Q: What does ML-r²SCAN+rVV10 with HSE06 band edges give for Ba2CaWO6(112) deposited on Ag2GeO3(001)?
A: The valence offset (film less substrate) is -1.13 eV.

Q: What does ML-DFT (r2SCAN) give for dilute-limit Cu incorporation in hexagonal Hf in #191?
A: The heat of solution from its element is 0.66 eV.